Surrogate-model predictions

* hexagonal Co(10-10) deposited on orthorhombic PdSe2(001): ML-estimated r2SCAN+rVV10 (remark: this method failed a lab check: work of separation) work of interfacial separation 1.71 J/m2
* cubic Co2MnGa(100) deposited on orthorhombic Mg2SiO4(101): ML-estimated r2SCAN+rVV10 (remark: this method failed a lab check: work of separation) work of interfacial separation 1.52 J/m2
* orthorhombic NiGe(001) deposited on SiO2(110) [I-42d]: ML-estimated r2SCAN+rVV10 (remark: this method failed a lab check: work of separation) work of interfacial separation 1.26 J/m2
* tetragonal TiH2(112) deposited on hexagonal MoTe2(0001): ML-estimated r2SCAN+rVV10 (remark: this method failed a lab check: work of separation) work of interfacial separation 0.96 J/m2